Surrogate-model predictions for materials that may not exist

## β-Al0.75In0.5Ga0.75O3/β-Ga2O3 interface, coherently strained to (001)-oriented β-Al0.75Ga1.25O3
an ML model of a dielectric-dependent hybrid+SOC results
remark: this method failed a lab check
CBM of the second layer relative to the first layer: 0.03 eV

## β-AlIn0.25Ga0.75O3/β-Al0.5In0.25Ga1.25O3 on β-Ga2O3(010)
an ML model of a dielectric-dependent hybrid+SOC results
remark: this method failed a lab check
CBM of the second layer relative to the first layer: -0.40 eV

## LaInO3/BaZrxHf1−xO3 (x = 0.75) interface, coherently strained to (001)-oriented SrHf0.5Ti0.5O3
an ML model of a dielectric-dependent hybrid+SOC results
remark: this method failed a lab check
CBM of the second layer relative to the first layer: -0.19 eV

## NaSbO3/K0.5Ag0.5Nb0.75Sb0.25O3 interface, coherently strained to (001)-oriented SrTiO3
an ML model of a dielectric-dependent hybrid+SOC results
remark: this method failed a lab check
CBM of the second layer relative to the first layer: 0.54 eV

## KNbO3/Sr0.5Pb0.5Zr0.75Ti0.25O3 interface, coherently strained to (001)-oriented PrScO3
an ML model of a dielectric-dependent hybrid+SOC results
remark: this method failed a lab check
CBM of the second layer relative to the first layer: 1.39 eV

## KxAg1−xNbO3 (x = 0.5)/LaScO3 interface, coherently strained to (001)-oriented LaAl0.5In0.5O3
an ML model of a dielectric-dependent hybrid+SOC results
remark: this method failed a lab check
CBM of the second layer relative to the first layer: 3.19 eV

## BaTiO3/LaInxLu1−xO3 (x = 0.25) interface, coherently strained to (001)-oriented K0.5Ag0.5Ta0.25Nb0.75O3
an ML model of a dielectric-dependent hybrid+SOC results
remark: this method failed a lab check
CBM of the second layer relative to the first layer: 3.18 eV

## SrZr0.25Sn0.75O3/Ba0.5Ca0.5Hf0.75Ge0.25O3 on SrTiO3(001)
an ML model of a dielectric-dependent hybrid+SOC results
remark: this method failed a lab check
CBM of the second layer relative to the first layer: 0.78 eV

## NaSbO3/KTaO3 interface, coherently strained to (001)-oriented KTa0.75Nb0.25O3
an ML model of a dielectric-dependent hybrid+SOC results
remark: this method failed a lab check
CBM of the second layer relative to the first layer: 1.33 eV

## Ba0.5Ca0.5Zr0.75Sn0.25O3/AgNbO3 on LaScO3(001)
an ML model of a dielectric-dependent hybrid+SOC results
remark: this method failed a lab check
CBM of the second layer relative to the first layer: -2.52 eV

## SrxPb1−xHfO3 (x = 0.5)/K0.5Ag0.5Ta0.75Sb0.25O3 interface, coherently strained to (001)-oriented NdScO3
an ML model of a dielectric-dependent hybrid+SOC results
remark: this method failed a lab check
CBM of the second layer relative to the first layer: -1.19 eV

## Sr0.5Ca0.5Zr0.25Ti0.75O3/AgTaO3 interface, coherently strained to (001)-oriented NdGaO3
an ML model of a dielectric-dependent hybrid+SOC results
remark: this method failed a lab check
CBM of the second layer relative to the first layer: -0.02 eV

## SrZrxSn1−xO3 (x = 0.5)/KNbO3 interface, coherently strained to (001)-oriented PbTiO3
an ML model of a dielectric-dependent hybrid+SOC results
remark: this method failed a lab check
CBM of the second layer relative to the first layer: -3.40 eV

## β-Al0.75In0.5Ga0.75O3/β-Ga2O3 interface, coherently strained to (−201)-oriented β-Al1.25In0.5Ga0.25O3
an ML model of a dielectric-dependent hybrid+SOC results
remark: this method failed a lab check
CBM of the second layer relative to the first layer: -0.28 eV

## AgTaO3/CaxPb1−xSnO3 (x = 0.5) interface, coherently strained to (001)-oriented SrTiO3
an ML model of a dielectric-dependent hybrid+SOC results
remark: this method failed a lab check
CBM of the second layer relative to the first layer: 0.54 eV

## β-AlGaO3/β-Al1.5In0.25Ga0.25O3 on β-In0.25Ga1.75O3(−201)
an ML model of a dielectric-dependent hybrid+SOC results
remark: this method failed a lab check
CBM of the second layer relative to the first layer: 0.22 eV

## β-(AlxIn1−x)2O3 (x = 0.75)/β-Al1.25In0.25Ga0.5O3 interface, coherently strained to (001)-oriented β-Ga2O3
an ML model of a dielectric-dependent hybrid+SOC results
remark: this method failed a lab check
CBM of the second layer relative to the first layer: -0.15 eV

## SrxPb1−xHfO3 (x = 0.5)/KNbO3 interface, coherently strained to (001)-oriented LaScO3
an ML model of a dielectric-dependent hybrid+SOC results
remark: this method failed a lab check
CBM of the second layer relative to the first layer: -2.03 eV

## β-Ga2O3/β-AlGaO3 interface, coherently strained to (001)-oriented β-Al0.25In0.5Ga1.25O3
an ML model of a dielectric-dependent hybrid+SOC results
remark: this method failed a lab check
CBM of the second layer relative to the first layer: 0.84 eV

## LaAlxY1−xO3 (x = 0.5)/KNbO3 interface, coherently strained to (001)-oriented BaSnO3
an ML model of a dielectric-dependent hybrid+SOC results
remark: this method failed a lab check
CBM of the second layer relative to the first layer: -3.51 eV

## β-Al0.25In0.25Ga1.5O3/β-(AlxGa1−x)2O3 (x = 0.25) interface, coherently strained to (−201)-oriented β-Al0.25Ga1.75O3
an ML model of a dielectric-dependent hybrid+SOC results
remark: this method failed a lab check
CBM of the second layer relative to the first layer: 0.26 eV

## β-(AlxGa1−x)2O3 (x = 0.25)/β-(AlxGa1−x)2O3 (x = 0.625) interface, coherently strained to (001)-oriented β-AlGaO3
an ML model of a dielectric-dependent hybrid+SOC results
remark: this method failed a lab check
CBM of the second layer relative to the first layer: 0.79 eV

## LaxBi1−xLuO3 (x = 0.5)/SrHfxSn1−xO3 (x = 0.5) interface, coherently strained to (001)-oriented LaSc0.25In0.75O3
an ML model of a dielectric-dependent hybrid+SOC results
remark: this method failed a lab check
CBM of the second layer relative to the first layer: 1.25 eV

## PbHfO3/BaZr0.75Hf0.25O3 on BaSnO3(001)
an ML model of a dielectric-dependent hybrid+SOC results
remark: this method failed a lab check
CBM of the second layer relative to the first layer: 0.88 eV

## β-Al0.75In0.5Ga0.75O3/β-AlGaO3 interface, coherently strained to (010)-oriented β-Al0.25Ga1.75O3
an ML model of a dielectric-dependent hybrid+SOC results
remark: this method failed a lab check
CBM of the second layer relative to the first layer: 1.19 eV

## β-(AlxGa1−x)2O3 (x = 0.625)/β-Al0.25In0.25Ga1.5O3 interface, coherently strained to (−201)-oriented β-Al1.25In0.5Ga0.25O3
an ML model of a dielectric-dependent hybrid+SOC results
remark: this method failed a lab check
CBM of the second layer relative to the first layer: -0.87 eV

## β-Ga2O3/β-(AlxGa1−x)2O3 (x = 0.75) interface, coherently strained to (010)-oriented β-Al0.5In0.25Ga1.25O3
an ML model of a dielectric-dependent hybrid+SOC results
remark: this method failed a lab check
CBM of the second layer relative to the first layer: 1.44 eV

## β-Al1.25In0.5Ga0.25O3/β-(AlxGa1−x)2O3 (x = 0.25) interface, coherently strained to (−201)-oriented β-Al1.5Ga0.5O3
an ML model of a dielectric-dependent hybrid+SOC results
remark: this method failed a lab check
CBM of the second layer relative to the first layer: -0.11 eV

## BiScO3/SrZrxSn1−xO3 (x = 0.5) interface, coherently strained to (001)-oriented SrSnO3
an ML model of a dielectric-dependent hybrid+SOC results
remark: this method failed a lab check
CBM of the second layer relative to the first layer: 1.94 eV

## BaxCa1−xTiO3 (x = 0.5)/BaxCa1−xHfO3 (x = 0.5) interface, coherently strained to (001)-oriented BaSnO3
an ML model of a dielectric-dependent hybrid+SOC results
remark: this method failed a lab check
CBM of the second layer relative to the first layer: 2.14 eV

## SrSnxTi1−xO3 (x = 0.25)/SrTiO3 interface, coherently strained to (001)-oriented PbZr0.5Hf0.5O3
an ML model of a dielectric-dependent hybrid+SOC results
remark: this method failed a lab check
CBM of the second layer relative to the first layer: -0.11 eV

## Ba0.5Sr0.5Sn0.25Ti0.75O3/Ba0.5Pb0.5Sn0.25Ti0.75O3 interface, coherently strained to (001)-oriented LSAT
an ML model of a dielectric-dependent hybrid+SOC results
remark: this method failed a lab check
CBM of the second layer relative to the first layer: -0.14 eV